Predictions of a model fitted to DFT (not first-principles results).

AuCoF<sub>6</sub> in P-1
functional: ML-r²SCAN+U+rVV10 and HSE06
static dielectric constant κ: 5.74

Im-3m Ta(110) on Pm-3m FeCo(110), fit 2
functional: ML-r²SCAN+rVV10
remark: this method failed a lab check
work per unit area to separate the interface into two free surfaces: 5.22 J/m²

Mn<sub>3</sub>Cs<sub>2</sub>Te<sub>4</sub> in Ibam
functional: ML-HSE06
high-frequency dielectric constant ε<sub>∞</sub>: 5.10

F-43m CdTe(100) on Cc Ga2Se3(010)
functional: ML-r²SCAN+rVV10 with HSE06 band edges
valence-band edge of the film above that of the substrate: 0.32 eV

trigonal SiO<sub>2</sub>(01-11)/Nb<sub>2</sub>O<sub>5</sub>(111) stack
functional: ML-r²SCAN+rVV10 with HSE06 band edges
valence-band edge of the film above that of the substrate: -0.56 eV

AlMg<sub>2</sub>H<sub>5</sub>(112) surface in P4/nmm
functional: ML-r²SCAN
surface formation energy: 0.51 J/m²

Pb<sub>6</sub>RuTi<sub>3</sub>Hf<sub>2</sub>O<sub>18</sub> in P4mm, vacant Hf site, growth conditions giving the lowest defect formation energy
functional: ML-r²SCAN with HSE06 band edges
remark: further charges may be stable
defect formation enthalpy with the Fermi energy at midgap: 0.14 eV

AlNi<sub>5</sub>P<sub>2</sub> in Immm
functional: ML-r²SCAN
bulk modulus B: 185 GPa

amorphous Ge<sub>12</sub>Si<sub>22</sub>Te<sub>66</sub>
functional: ML-r²SCAN+D3
remark: a learned potential made the glass
energy of formation: 0.04 eV atom⁻¹

MgTi on amorphous Al2O3 with 7 O/nm² between them
functional: ML-r²SCAN
remark: a learned potential made the glass; this method failed a lab check
Φ<sub>m</sub>,eff: 3.30 eV

amorphous Ge<sub>18</sub>In<sub>10</sub>Se<sub>72</sub>
functional: ML-r²SCAN with HSE06's shift
remark: a learned potential made the glass; this method failed a lab check
estimated optical band gap E<sub>g</sub> from the Tauc plot: 1.61 eV

V<sub>2</sub>MnF<sub>6</sub> in P4<sub>2</sub>/mnm
functional: ML-r²SCAN+U and HSE06
high-frequency dielectric constant ε<sub>∞</sub>: 2.42